1. amorphous Zr62Fe25Y13 oxide: ML-r²SCAN+rVV10 (remark: a learned potential made the glass) energy of formation ΔE_f -3.40 eV per atom
2. amorphous Si53B47 oxynitride with 60% N: ML-r²SCAN+rVV10 (remark: a learned potential made the glass) energy of formation ΔE_f -1.61 eV per atom